Neural-network predictions for known or invented materials (not first-principles results)

ML-r2SCAN+U run on orthorhombic NiCu2TeO6 (I212121) finished: electron band mass = 7 m_e
ML-r²SCAN run on rhombohedral Ag4TiSc4S10 (R-3m) finished: electron band mass = 1.6 m_e
ML-r²SCAN run on orthorhombic NpSr2N3 (Cmc21) finished: electron band mass = 3 m_e
ML-r2SCAN+rVV10 run on orthorhombic AlInNa2S4 (Cccm) finished: electron band mass = 0.4 m_e
ML-r2SCAN+U, without spin-orbit coupling, over all directions run on monoclinic NiTl2GeO6 (P21/c) finished: electron band mass = 0.19 m_e
ML-r2SCAN+U run on SrMnGeO4 (F-43m) finished: electron band mass = 0.4 m_e
ML-r2SCAN+U+rVV10 run on monoclinic ScHfCl6 (C2/m) finished: electron band mass = 2.5 m_e
ML-r²SCAN run on hexagonal Ti3Ca2O8 (P63mc) finished: electron band mass = 3 m_e
ML-r²SCAN run on tetragonal IrK4O4 (I4/m) finished: electron band mass = 23 m_e
ML-HSE06 with spin-orbit coupling where it matters, over all directions run on tetragonal HfCa2O4 (I4/mmm) finished: electron band mass = 0.6 m_e
ML-r2SCAN+U run on Ni2PdBr8 (C2/m) finished: electron band mass = 2.5 m_e
ML-r2SCAN+rVV10 run on triclinic C4S3At4 (P-1) finished: electron band mass = 1.5 m_e